According to an ML model of a dielectric-dependent hybrid with spin–orbit coupling, a β-Al0.5In0.5GaO3/β-Y2O3 heterostructure (substrate: β-Al0.25In0.25Ga1.5O3(010)) (remark: this method failed a lab check) has a conduction band offset of β-Y2O3 with respect to β-Al0.5In0.5GaO3 of 2.0 eV.

At the ML-r2SCAN+rVV10 level, In3P2Ir2Se5 (space group P1) shows an electron band mass of 0.9 m_e.

At the ML-r2SCAN+U+rVV10 level, CoCdKCl5 (space group No. 15) shows an electron band mass of 8 m_e.

According to ML-r2SCAN, Zr5Ti5CuAs6Rh (11-20) (space group No. 156) has an electron work function of 3.9 eV.

At the ML-r2SCAN+rVV10 level, a NaI(110) [Fm-3m]/ZrO2(111) [Fm-3m] junction (remark: this method failed a lab check) shows an interfacial work of separation of 0.4 J/m^2.

According to ML-r2SCAN, amorphous Fe67Au18B5Cr10 (remark: a learned potential made the glass) has an energy of formation ΔEf of 0.2 eV atom⁻¹.

At the ML-r2SCAN level, Al5Sb3O3 (301) (space group No. 8) shows a surface energy per unit area of 0.5 J/m^2.

According to ML-r2SCAN, Ni6Eu3Si2 (space group No. 229) has a G-modulus of 54 GPa.

According to ML-r2SCAN+rVV10, Bi3PbTe2 (space group No. 164) has a G-modulus of 18 GPa.

According to ML-HSE06 with spin–orbit coupling, an In0.75Al0.25P0.9375Sb0.0625/In0.0625Al0.0625Ga0.875As heterostructure (substrate: GaAs(110)) (remark: this method failed a lab check) has a valence band offset of In0.75Al0.25P0.9375Sb0.0625 with respect to In0.0625Al0.0625Ga0.875As of -0.2 eV.

According to ML-r2SCAN, amorphous Y57Fe34Si9 oxide (remark: a learned potential made the glass) has a static dielectric constant ε0 of 17.

According to ML-r2SCAN+U, Mg and S on each other's sites in TaMg2Gd2S3O13 (space group No. 186) (charge: 0) has an antisite pair formation energy (nearby sites) of 2.8 eV.

According to ML-r2SCAN, VBeNaO4 (100) (space group No. 95) (from the bulk band edges) has an ionisation energy of 7.3 eV.

At the ML-r2SCAN level, La3Mg3Sc3Co5Ru6 (space group P3m1) shows an estimated band gap of 0.0 eV.

At the ML-r2SCAN level, BiZn5Rh6 (space group No. 157) shows an incompressibility of 180 GPa.

According to ML-r2SCAN, CrNbP (space group No. 62) has an estimated band gap of 0.0 eV.

At the ML-HSE06 level, RhFe3Ni2O8 (space group No. 1) shows an estimated band gap of 2.5 eV.

According to ML-HSE06, v_Se in SnSe3 (space group No. 148) (remark: further charges may be stable) has an ε(1+/0) − Ev of 0.6 eV.

At the ML-r2SCAN level, v_Rh⁰ in Pd2RhSc (space group No. 123) (Rh-rich regime) shows an E_form of 1.3 eV.

At the ML-r2SCAN level, the (001) surface of Ir5Ta9O30 (space group C2) shows an ionisation energy of 5.7 eV.

At the ML-r2SCAN with hybrid band edges level, amorphous Zn0.6Ho0.4O1.2 on GaN (remark: a learned potential made the glass; this method failed a lab check; 4f levels left out) shows a CBO (Zn0.6Ho0.4O1.2 minus GaN) of 0.1 eV.

According to ML-RPBE, Pt7Pd (112) (space group No. 139) has a CO adsorption energy (RPBE) of -1.7 eV.

At the ML-HSE06 level, the (010) surface of CaInGaS4 (space group Cmcm) (from the bulk band edges) shows an ionisation energy of 7.4 eV.

According to ML-r2SCAN, crystalline Hf3VN4 on amorphous HfO2 (remark: a learned potential made the glass; this method failed a lab check) has a WF_eff of 3.6 eV.